{"compound": "NiSb6Pd2Pt4Au2", "space_group": "P4mm", "method": "ML-r2SCAN meta-GGA", "lowest plasmon [eV]": 15}
{"compound": "HfTa2In3Ga16", "space_group": "C2/m", "method": "ML-r2SCAN meta-GGA", "lowest plasmon [eV]": 14}
{"compound": "La4EuCu6Si8SnRu2", "space_group": "P-4m2", "method": "ML-r2SCAN meta-GGA", "lowest plasmon [eV]": 15}
{"compound": "MgAl4As3", "space_group": "Immm", "method": "ML-r2SCAN meta-GGA", "lowest plasmon [eV]": 16}
{"compound": "Mn8Si", "space_group": "P2_1/m", "method": "ML-r2SCAN meta-GGA", "lowest plasmon [eV]": 17}
{"compound": "Y2IrB", "space_group": "P2_1/m", "method": "ML-r2SCAN meta-GGA", "lowest plasmon [eV]": 14}
{"compound": "In4NiAgGeAu", "space_group": "R3m", "method": "ML-r2SCAN meta-GGA", "lowest plasmon [eV]": 12}
{"compound": "Ca3Au2P4", "space_group": "C2/m", "method": "ML-r2SCAN meta-GGA", "lowest plasmon [eV]": 15}
{"compound": "TmAgSn", "space_group": "P6_3mc", "method": "ML-r2SCAN meta-GGA", "lowest plasmon [eV]": 13}
{"compound": "MnCu2Ga", "space_group": "P4/mmm", "method": "ML-r2SCAN meta-GGA", "lowest plasmon [eV]": 15}
{"compound": "Y2Rh2Cu", "space_group": "C2/c", "method": "ML-r2SCAN meta-GGA", "lowest plasmon [eV]": 11}
{"compound": "Al3Rh7Se4", "space_group": "C2/m", "method": "ML-r2SCAN meta-GGA", "lowest plasmon [eV]": 20}
{"compound": "RuIr3Pd4", "space_group": "I4/mmm", "method": "ML-r2SCAN meta-GGA", "lowest plasmon [eV]": 12}
{"compound": "Sn3Pt4Ge4", "space_group": "Immm", "method": "ML-r2SCAN meta-GGA", "lowest plasmon [eV]": 17}
{"compound": "Y2Ni4C", "space_group": "I41/amd", "method": "ML-r2SCAN meta-GGA", "lowest plasmon [eV]": 13}
{"compound": "Tm2GeTe", "space_group": "R-3m", "method": "ML-r2SCAN meta-GGA", "lowest plasmon [eV]": 16}